Crystal	Symmetry	Functional	Remark	Result
AlTiSbO₆(110) surface	P4₂nm	ML-r²SCAN+U	-	ionization potential (IP) 7.9 eV
YOs₂Se₄	C2/m	ML-r2SCAN meta-GGA	-	predicted electronic band gap 0.0 eV
Al₀.₉Ge₀.₁O₁.₅₅/monolayer molybdenum disulfide	-	ML-r²SCAN with hybrid band edges	a learned potential made the glass; this method failed a lab check	conduction band offset (CBO, Al₀.₉Ge₀.₁O₁.₅₅ minus MoS₂) 1.9 eV
lanthanum monosilicide/gallium antimonide (110)	-	ML-r2SCAN meta-GGA	-	areal energy density of the interface -0.5 J m-2